Estimates for ideal, clean interfaces

| crystal | theory | remark | W_sep [J/m2] |
|---|---|---|---|
| RuGa2(010) with a Cr(100) overlayer | surrogate r²SCAN+rVV10 | this method failed a lab check: work of separation | 2.92 |
| Sr(001) on B2O3(01−11) (trigonal boria structure) | surrogate r²SCAN+rVV10 | this method failed a lab check: a work of adhesion's change between two substrates | 0.61 |
| Pd3Te2(110) with a FeSn(20-21) overlayer | surrogate r²SCAN+rVV10 | - | 2.2 |
| Ag2SO4(011) with a Sc5Ge3(10-10) overlayer | surrogate r²SCAN+rVV10 | this method failed a lab check: work of separation | 2.61 |